Estimates, from a fitted model

For each compound: ML-estimated volume per atom [Å³]; ML-estimated θ_D [kelvins]
Li7Bi2 = 18.8 270
Rb2TcI6 = 40 110
BaLu2CoO5 = 13.4 350
Mn2GeO4F2 = 11.3 460
Na2CaMn(PO4)2 = 12.0 500
SmCr2CoO8 = 13.4 370
Cu2HgB9Se9 = 20 220
AgHgSeCl (space group Pbam, No. 55) = 26 110
RbSb4O5F = 18.9 230
Gd5Ta2Mo2Br3O15 = 15.0 310
Cu4Gd4K2S9 = 21 270
Sr6ZnCdPd10 = 21 230
Ca2TbIrO6 = 12.7 430
Ca4Zr2Cr4Si7 = 18.4 430
Ce6Sb3Br5 (space group C2/m, No. 12) = 32 180
Sr5Mg2Sb5Cu = 31 240
RbRh4OF9 = 13.0 280
Tl0.88Ag0.1Ga0.99Al0.01Te2 = 31 150
LiCo2P2 = 12.5 440
Si3SBr2O2F12 = 17.3 200
SrO6Cl2 = 15.4 270
YIr2Ge2 = 17.3 270
Cs0.98K0.02ScP2H2O8 = 13.4 400
Tm5S2O12 (space group C2/m, No. 12) = 12.6 370